Estimated by a model fitted to DFT

We ran ML-estimated r2SCAN+rVV10 on monoclinic BaBiO3(001) on top of orthorhombic InS(101) and found that its work of separation per unit area is 0.87 J/m2.

We ran ML-estimated r2SCAN+rVV10 on cubic YMg(111) on top of hexagonal Nb2GaC(0001) and found that its work of separation per unit area is 2.94 J/m2.

We ran ML-estimated r2SCAN+rVV10 on hexagonal C(0001) on top of tetragonal Ba2ZrO4(001) (remark: this method failed a lab check: work of separation) and found that its work of separation per unit area is 0.45 J/m2.

We ran ML-estimated r2SCAN+rVV10 on Heusler Co2FeGa(100) on top of rhombohedral La4Ti3O12(0001) (remark: this method failed a lab check: work of separation) and found that its work of separation per unit area is 1.31 J/m2.

When cubic Li2Se(110) on top of tetragonal Ba2SnO4(001) is calculated with ML-estimated r2SCAN+rVV10, the work of separation per unit area is 0.75 J/m2.

When the interface between Cr(110) and NaTaO3(010) is calculated with ML-estimated r2SCAN+rVV10 (remark: this method failed a lab check: a work of adhesion's change between two substrates), the interface separation energy is 0.79 J/m2.

We ran ML-estimated r2SCAN+rVV10 on CaCu5-type ThIr5(10-10) on top of orthorhombic YAlO3(001) (remark: this method failed a lab check: work of separation) and found that its work of separation per unit area is 2.32 J/m2.

We ran ML-estimated r2SCAN+rVV10 on tetragonal Mo5Si3(110) on top of cubic CsAu(110) (remark: this method failed a lab check: work of separation) and found that its work of separation per unit area is 1.35 J/m2.